Machine-learning estimates for real and hypothetical materials

amorphous Si67Ti33 oxide was studied in ML-DFT-r2SCAN (remark: a learned potential made the glass), where its predicted gap with tail states equals 3.5 eV. Within ML-r2SCAN+rVV10 with HSE06 band edges, Cr(110) in contact with Ca-terminated CaZrO₃(010) is found to have an electron barrier of 1.3 eV. Co_Ge in tetragonal Ga₄GeAs₂Te (space group I4̄2m) was studied in ML-r2SCAN+rVV10 with HSE06 band edges (remark: further charges may be stable), where its transition level above valence band (0/-1) equals 0.3 eV. orthorhombic BaSbTe₃ (space group P2₁2₁2₁) was studied in ML-DFT-r2SCAN, where its shear modulus equals 13 GPa. Within an ML model of a dielectric-dependent hybrid + spin-orbit coupling, BaTiO3/KNb0.5Sb0.5O3 on YScO3(001) (remark: this method failed a lab check) is found to have an electron barrier from the first layer into the second of 0.8 eV. Tl(0001) on Pt2Si(100) (ThH2 structure) was studied in ML-r2SCAN+rVV10 (remark: this method failed a lab check), where its work of separation equals 1.8 J/m². the (101) tetragonal Nd₄Si₂O₇Te₂Se surface (space group I4₁/amd) was studied in ML-DFT-r2SCAN (remark: 4f levels left out), where its ionization energy equals 5.1 eV. amorphous Se₅₃Sb₃₆S₁₁ was studied in ML-r2SCAN+rVV10 (remark: a learned potential made the glass), where its Young's modulus equals 20 GPa. Within ML-DFT-HSE06, monoclinic Lu₄Ge₃O₁₂ (space group C2/m) is found to have a predicted band gap of 5.2 eV. Within ML-r2SCAN+rVV10, Ni(111) on TaB(101) (CrB structure) (remark: this method failed a lab check) is found to have a work of separation of 4.6 J/m². hexagonal Ba₅Ta₃O₁₂Cl (space group P6₃/m) was studied in ML-DFT-r2SCAN, where its hole mass equals 13 m_e. the (112) orthorhombic CrPd₄Pt surface (space group Pmmm) was studied in an ML model of the study of adsorption in HSE06+D4 (starting from r2SCAN's structures), where its adsorption energy of H by HSE06+D4 equals -0.8 eV. the NbC(100)–ML MoSi₂N₄ interface was studied in ML-r2SCAN+rVV10 with HSE06 band edges (remark: this method failed a lab check), where its electron barrier equals 0.0 eV. the Cu₃Au(111)–ML PtSe₂ interface was studied in ML-r2SCAN+rVV10, where its unrelaxed work of separation equals 1.1 J/m². Cu(001) in contact with Ti-terminated Ti₃SiC₂(0001) was studied in ML-r2SCAN+rVV10 (remark: this method failed a lab check), where its work of separation equals 4.2 J/m². Within ML-r2SCAN+rVV10, triclinic C₆H₁₃InO₃ (space group P1) is found to have a mean electron effective mass of 2.2 m_e. the (001) monoclinic Zn₈Al₈BiAs₇S₈ surface (space group Cm) was studied in ML-DFT-r2SCAN, where its surface energy equals 0.6 J/m2. tetragonal MgCo₁₇Zn₈ (space group P4/m) was studied in ML-DFT-r2SCAN, where its shear modulus equals 61 GPa. triclinic Mg₂CuGe₃ (space group P1̄) was studied in ML-DFT-r2SCAN, where its formation energy equals 0.0 eV/atom. Within ML-DFT-PBEsol, the (102) orthorhombic Ti₆IrSnO surface (space group Pmn2₁) is found to have a surface energy of 2.1 J/m2. amorphous Cu80Hf14Ni6 was studied in ML-DFT-r2SCAN (remark: a learned potential made the glass), where its density equals 10.2 g/cm³. tetragonal Sr₂MnRh₄Sb₃ (space group P4̄m2) was studied in ML-DFT-r2SCAN, where its mean linear thermal expansion at 300 K equals 12 ppm/K. K in Ti at 800 K was studied in ML-DFT-r2SCAN, where its free energy of segregation to grain boundaries equals -0.5 eV. Within ML-DFT-r2SCAN, tetragonal MgY₂PtO₅ (space group P4/mbm) is found to have a hole mass of 1.9 m_e.